Q: What does ML-r2SCAN give for tetragonal WTiGe (P4/nmm, tetragonal)?
A: The estimated band gap E<sub>g</sub> is 0.00 eV.

Task: estimate the ML-r2SCAN result for Zn8Co15Ni8Pb (P-3).
Answer: bulk elastic modulus 166 GPa

Task: estimate the ML-r2SCAN result for a (102) slab of tetragonal Nb<sub>6</sub>InS<sub>8</sub> (P4/mmm, tetragonal).
Answer: specific surface energy 0.87 J m-2

Task: estimate the ML-HSE06 with spin–orbit coupling result for the InAs<sub>0.4375</sub>P<sub>0.5625</sub>/Al<sub>0.9375</sub>Ga<sub>0.0625</sub>Sb interface, pseudomorphic on InAs(110) (remark: this method failed a lab check).
Answer: VBO (InAs<sub>0.4375</sub>P<sub>0.5625</sub> − Al<sub>0.9375</sub>Ga<sub>0.0625</sub>Sb) -0.46 eV

Task: estimate the ML-HSE06 result for orthorhombic Li<sub>2</sub>AsO<sub>3</sub>Br (Pnma, orthorhombic).
Answer: estimated band gap E<sub>g</sub> 5.13 eV

Q: What does ML-r2SCAN give for a (10-11) slab of rhombohedral Sr<sub>6</sub>YGaB<sub>6</sub>O<sub>18</sub> (R-3, rhombohedral) (from the bulk band edges)?
A: The ionization potential (IP) is 6.45 eV.

Task: estimate the ML-r2SCAN with HSE06's shift result for Hf<sub>17.2</sub>Al<sub>13.2</sub>La<sub>6.2</sub>O<sub>63.4</sub> glass (remark: a learned potential made the glass; this method failed a lab check).
Answer: estimated E<sub>g</sub> (Tauc) 5.72 eV

Q: What does ML-HSE06 give for orthorhombic IrTe<sub>2</sub> (Pnnm, orthorhombic)?
A: The estimated band gap E<sub>g</sub> is 0.00 eV.

Q: What does ML-r2SCAN+rVV10 give for trigonal ordered WSe<sub>0.5</sub>S<sub>1.5</sub> (P3m1, trigonal)?
A: The electron effective mass is 0.52 m0.

Task: estimate the ML-HSE06 with spin–orbit coupling result for Hg0.1875Zn0.25Cd0.4375Mg0.125Te/CdTe on CdTe(001) (remark: this method failed a lab check).
Answer: CBO (CdTe − Hg<sub>0.1875</sub>Zn<sub>0.25</sub>Cd<sub>0.4375</sub>Mg<sub>0.125</sub>Te) 0.07 eV

Q: What does ML-r2SCAN with HSE06 band edges give for F on Se's site in KSc(SeO3)2 (Pnma) (remark: further charges may be stable)?
A: The (1+/0) charge transition level above the VBM is 1.77 eV.

Task: estimate the ML-r2SCAN+rVV10 result for BaSnO<sub>3</sub> (100) with a Cs<sub>2</sub>HgO<sub>2</sub> (101) overlayer, coincidence cell 3 (remark: this method failed a lab check).
Answer: work per unit area to separate the interface into two free surfaces 1.00 J m-2